# Output of a DFT surrogate for real and hypothetical materials (not simulated directly)

When LaCu4 in I-4m2 is calculated with ML-r²SCAN, the lightness (L*) is 80.2. When Mn2Pd4GaSn in R-3m is calculated with ML-r²SCAN, the lightness (L*) is 71.9. We ran ML-r²SCAN on Ca2SeSi in Amm2 and found that its lightness (L*) is 62.5. We ran ML-r²SCAN on MgTaRhIn in P4mm and found that its lightness (L*) is 78.3. When Pt7Cd in Fm-3m is calculated with ML-r²SCAN, the lightness (L*) is 87.8. We ran ML-r²SCAN on ordered W0.2Mo0.8 in C2/m and found that its lightness (L*) is 81.3. When Ti6AgBi2 in P-62m is calculated with ML-r²SCAN, the lightness (L*) is 75.1. When La2Pd3Si in Fmmm is calculated with ML-r²SCAN, the lightness (L*) is 75.1. We ran ML-r²SCAN on Y24Sn3TePd12Se3 in P3 and found that its lightness (L*) is 71.3. When ZrTa11 in P-6m2 is calculated with ML-r²SCAN, the lightness (L*) is 73.9. We ran ML-r²SCAN on La2RhFeN in P4/mmm and found that its lightness (L*) is 77.4. We ran ML-r²SCAN on Ta5Pt2 in I4/mmm and found that its lightness (L*) is 79.5. We ran ML-r²SCAN on SrCaAg2Pd2 in P-3m1 and found that its lightness (L*) is 76.9. We ran ML-r²SCAN on YAlIn in I4_1md and found that its lightness (L*) is 75.5. When InSnBiTe in R3m is calculated with ML-r2SCAN+rVV10, the lightness (L*) is 73.1. When Hf8Zn22Pd3Pt2 in I-4 is calculated with ML-r²SCAN, the lightness (L*) is 79.2.